Neither calculated nor measured, every value below is a machine-learned model's estimate of what the named method would find. Some random noise has been added.

Going by ML-predicted r2SCAN+rVV10, the work of separation (relaxed, with the impurity staying on whichever surface gives the lower energy) for the Ni(001)/delafossite-type PtCoO2(01-12) boundary decorated with a sheet density of 1.2e15 O atoms per cm² (remark: this method has passed no lab check, and failed one on pairs that react) should be 1.8 J/m².
With ML-predicted r2SCAN, the interfacial work of separation (both surfaces relaxed, impurity retained by the one that binds it more strongly) for Cu(111)/anti-rutile-type Ti2N(111) with Cl impurities at 3.1e14 cm⁻² between film and substrate (remark: not checked against measurements) is 0.4 J/m².
Next is TiAl(101)/Al-ended V2AlC(0001) (211 MAX structure) with F at a dose of 1.2e15 cm^-2 between film and substrate (remark: this method has passed no lab check, and failed one on pairs that react), where ML-predicted r2SCAN+rVV10 puts the work of adhesion (energy per area to part the interface into relaxed surfaces, leaving the impurity where the energy is lower) at 0.9 J/m2.
For the interface between Re(0001) and MnP-type PdSi(011) containing 0.38 ML of Al (remark: this method has passed no lab check, and failed one on pairs that react), the ML-predicted r2SCAN+rVV10 interfacial work of separation (both surfaces relaxed, impurity retained by the one that binds it more strongly) is 3.4 J/m².
Within the ML-predicted r2SCAN approximation, the interfacial work of separation (both surfaces relaxed, impurity retained by the one that binds it more strongly) for an interface holding B at a dose of 5.6e14 cm^-2 between Ta(110) and corundum-type Al2O3(11-20) (remark: not checked against measurements) takes the value 1.7 J/m².
The ML-predicted r2SCAN+rVV10 number for the relaxed separation energy per unit area of the interface between Ag(111) and α-cristobalite-type SiO2(111) containing B at a dose of 1.1e15 cm^-2 (remark: this method failed a lab check: a work of adhesion's change between two substrates) is about 0.66 J/m2.
Density functional theory with ML-predicted r2SCAN+rVV10 puts the relaxed work of separation (cost per unit area of detaching the film, with the impurity on the more favourable face) for Cr(110) deposited over a sheet density of 3.8e14 F atoms per cm² on VSi-ended V3Si(001) (A15 structure) (remark: this method has passed no lab check, and failed one on pairs that react) at 2.8 J/m².
With the ML-predicted r2SCAN functional, the work of separation for the Cr(110)/rock salt-type MgO(001) interface after the addition of a sheet density of 7.6e14 N atoms per cm² (remark: not checked against measurements) works out to 0.56 J/m2.
The entry for the interface between TiN(001) and rock salt-type MgO(110) containing H at 0.56 monolayer coverage (remark: this method failed a lab check: a work of adhesion's change between two substrates) records the ML-predicted r2SCAN+rVV10 relaxed work of separation (impurity left on the energetically preferred surface) as 0.7 J/m².
The ML-predicted r2SCAN+rVV10 result for the work of separation of Au(111) on W2C(111) (ζ-Fe2N structure) with 1.2e15 atoms/cm² of Cl trapped beneath the film (remark: this method has passed no lab check, and failed one on pairs that react) is about 0.7 J/m2.
The entry for TiN(001) on Ti-ended 312 MAX-type Ti3SiC2(0001) with P impurities at 9.2e14 cm⁻² trapped beneath the film (remark: this method has passed no lab check, and failed one on pairs that react) records the ML-predicted r2SCAN+rVV10 relaxed separation energy per unit area as about 1.3 J/m2.
Next is baddeleyite-type ZrO2(001) covered first with 11.2 H atoms per square nanometre and then with Fe(110) (remark: this method failed a lab check: a work of adhesion's change between two substrates), where ML-predicted r2SCAN+rVV10 puts the work of separation (relaxed separated slabs minus the joined interface, per unit area, with the impurity on its preferred side) at 0.92 J/m2.
We consider Cu(111)/IrO2(101) (rutile structure) with 2.0 O atoms per square nanometre between film and substrate (remark: not checked against measurements), for which the ML-predicted r2SCAN work of adhesion (energy per area to part the interface into relaxed surfaces, leaving the impurity where the energy is lower) is 2.2 J/m2.
With exchange and correlation described by ML-predicted r2SCAN, the work of separation (relaxed separated slabs minus the joined interface, per unit area, with the impurity on its preferred side) for Zr-ended Zr2SnC(0001) (211 MAX structure) coated with Pb(111), with a sheet density of 1.2e15 Zr atoms per cm² at the boundary (remark: not checked against measurements) is about 2.2 J/m².
At the ML-predicted r2SCAN+rVV10 level, the separation energy per unit area (after relaxation, impurity kept on the side that minimizes the energy) for Mo(110) deposited over 6.9 F atoms per square nanometre on B-type pentoxide-type Nb2O5(111) (remark: this method failed a lab check: a work of adhesion's change between two substrates) is 0.9 J/m2.
In this work, the work of separation (relaxed separated slabs minus the joined interface, per unit area, with the impurity on its preferred side) for the CuPd(110)/VN(001) (rock salt structure) junction incorporating an amount of Al equivalent to 0.42 ML (remark: this method has passed no lab check, and failed one on pairs that react) at the ML-predicted r2SCAN+rVV10 level is about 2.17 J/m².
For the Al(001)-on-Mo2C(110) (ζ-Fe2N structure) interface carrying 5.0 atoms of C per square nanometre (remark: not checked against measurements), the ML-predicted r2SCAN relaxed separation energy per unit area is 3.0 J/m2.
